Estimates for ideal, clean interfaces

compound, theory, remark, result
monoclinic ZnAs₂(100) on top of cubic C(100), surrogate r²SCAN+rVV10, -, work per unit area to separate the interface into two free surfaces 2.13 J m⁻²
tetragonal TaP(101) on top of L21 Co₂MnGe(111), surrogate r²SCAN+rVV10, -, work per unit area to separate the interface into two free surfaces 4.48 J m⁻²
α-W(110) on top of cubic AlSb(110), surrogate r²SCAN+rVV10, this method failed a lab check: work of separation, work per unit area to separate the interface into two free surfaces 2.62 J m⁻²
Pnnm InS(100) on P-4m2 InGaP2(001) [zincblende (100)], surrogate r²SCAN+rVV10, -, work per unit area to separate the interface into two free surfaces 0.85 J m⁻²
cubic La(100) on top of hexagonal Ru(10-10), surrogate r²SCAN+rVV10, -, work per unit area to separate the interface into two free surfaces 3.98 J m⁻²
Sr(111) on GeO2(110) (rutile structure), surrogate r²SCAN+rVV10, this method failed a lab check: a work of adhesion's change between two substrates, reversible work per unit area to separate the interface into two free surfaces 2.36 J m⁻²
P213 PdGa(100) on P-3m1 Nd2O2S(0001), surrogate r²SCAN+rVV10, this method failed a lab check: work of separation, work per unit area to separate the interface into two free surfaces 0.96 J m⁻²
Pd(001)–CaZrO₃(001) (orthorhombic perovskite type) interface, surrogate r²SCAN+rVV10, this method failed a lab check: a work of adhesion's change between two substrates, reversible work per unit area to separate the interface into two free surfaces 1.37 J m⁻²
hexagonal TiSe(10-10) on top of trigonal HfTe₂(0001), surrogate r²SCAN+rVV10, -, work per unit area to separate the interface into two free surfaces 0.31 J m⁻²
tetragonal PrOCl(001) on top of tetragonal Ba₄As₂O(001), surrogate r²SCAN+rVV10, -, work per unit area to separate the interface into two free surfaces 0.24 J m⁻²
Pm-3m LaZn(110) on Fm-3m CoSi2(111), surrogate r²SCAN+rVV10, -, work per unit area to separate the interface into two free surfaces 2.77 J m⁻²
CsCl-type TmTl(111) on top of cubic PdCu₃(111), surrogate r²SCAN+rVV10, -, work per unit area to separate the interface into two free surfaces 2.65 J m⁻²